Estimates for ideal, clean interfaces

[ML-r2SCAN+rVV10] Pd3Sn(111) [Pm-3m]/BeO(0001)A [P6_3mc] stack (remark: this method failed a lab check: work of separation): work of separation = 0.82 J/m²
[ML-r2SCAN+rVV10] Cs2TeBr6(111) [Fm-3m]/BN(0001) [P6_3/mmc] stack: work of separation = 0.24 J/m²
[ML-r2SCAN+rVV10] P-3m1 Ta2C(01-11) on Fm-3m ThN(111): work of separation = 3.01 J/m²
[ML-r2SCAN+rVV10] AlF3(10-14) [R-3c]/AgSbF6(110) [Ia-3] stack: work of separation = 0.76 J/m²
[ML-r2SCAN+rVV10] Fm-3m Cu(110) on Cmcm HfSi2(021): work of separation = 3.01 J/m²
[ML-r2SCAN+rVV10] Nb5Ge3(110) [I4/mcm]/Mo3Ga(100) [Pm-3n] stack: work of separation = 4.67 J/m²
[ML-r2SCAN+rVV10] TiN(100) [Fm-3m]/MoB2(10-11) [R-3m] stack: work of separation = 2.8 J/m²
[ML-r2SCAN+rVV10] TiW(100) [Fd-3m] [bcc (100)]/HfO2(010) [Pbca] stack (remark: this method failed a lab check: work of separation): work of separation = 2.66 J/m²